Values estimated by a neural network

ML-r²SCAN run on Li-doped Mo at 850 K finished: free energy of segregation to grain boundaries = -0.6 eV
ML-r²SCAN run on ZrOs2 on a N-terminated diamond (100) substrate finished: interface energy = 2.6 J/m²
an ML model of a learned potential run on amorphous tellurium tantalum oxide (Ta/(Te+Ta) = 0.35) finished: density = 5.3 g/cm³
ML-r2SCANh run on Sr(ClO3)2 (Fdd2) (remark: without LO-TO splitting) finished: top optical phonon = 1068 cm⁻¹
ML-RPBE run on SnMgP2 (I-42d), (110) slab finished: adsorption energy of OH by RPBE = -0.4 eV
ML-G0W0 with spin-orbit coupling run on Al2BiH7C4O8 (P2_1) finished: estimated band gap = 6.5 eV
ML-HSE run on MgAsO4·H2O (C2/c) finished: electronic permittivity = 2.6
ML-r²SCAN run on Hf2Se (dihafnium selenide) (Pbam) finished: bulk modulus = 122 GPa
ML-r2SCAN+rVV10 run on C9H10AgNO3 (P2_1) finished: hole mass = 5 m_e
ML-r2SCAN+rVV10 run on CdBe3B4Se2S8 (P-1), evaluated at temperature T = 300 K finished: isotopically pure lattice thermal conductivity = 7 W/(m K)
ML-r2SCANh run on HgSnAs2 (I-42d) (remark: without LO-TO splitting) finished: top optical phonon = 233 cm⁻¹
ML-r2SCAN+rVV10 run on amorphous IGTO (Ga:Sn:In = 56:36:8) (remark: a learned potential made the glass) finished: formation energy = -1.9 eV/atom
an ML model of a dielectric-dependent hybrid with spin–orbit coupling run on interface of BiGaO3 with Ca0.5Ba0.5GeO3 grown on KTaO3(001) (remark: this method failed a lab check) finished: hole barrier from the first layer into the second = 0.9 eV
ML-r²SCAN run on α-FeSi2 on an AlGaSb2 (001) substrate finished: interface energy = 1.7 J/m²
ML-r²SCAN run on amorphous magnesium aluminum tantalum oxide (Al/(Mg+Al+Ta) = 0.35, Ta/(Mg+Al+Ta) = 0.26) (remark: a learned potential made the glass) finished: estimated gap with tail states = 4.0 eV
ML-r²SCAN run on SrAuPbF7 (Pma2) finished: energy of formation = -2.6 eV per atom
ML-r2SCAN+rVV10 run on Sn7CsSe12S2 (P-3) finished: shear modulus = 10 GPa
ML-r²SCAN run on amorphous SiO2/HfO2 interface modified by an oxide layer of 75 at.% Mo and 25 at.% Ga on a cation basis (remark: a learned potential made the glass; this method failed a lab check; the HfO2 is largely crystalline) finished: threshold shift = -0.11 V
ML-RPBE run on NRh (R-3m), (01-12) slab finished: adsorption energy of H by RPBE = -0.4 eV
ML-HSE run on HfZr3O8 (I-42m), Ca on Zr's site (remark: further charges may be stable) finished: transition level above valence band (+1/0) = 1.1 eV
ML-r²SCAN run on amorphous SiO2/HfO2 interface modified by an oxide layer of 50 at.% Gd and 50 at.% Y on a cation basis (remark: a learned potential made the glass; this method failed a lab check; the HfO2 is largely crystalline) finished: threshold shift = -0.43 V
ML-r2SCAN+rVV10 run on amorphous Te57Mo20Al13Sr10 oxide (remark: a learned potential made the glass) finished: Young's modulus = 47 GPa
ML-r2SCAN+rVV10 run on SnGeTeSe (P3m1), (11-20) slab finished: ionization potential = 4.7 eV
ML-GW (G₀W₀@r2SCAN) run on ReHg2F6 (P-3m1) finished: estimated band gap = 2.0 eV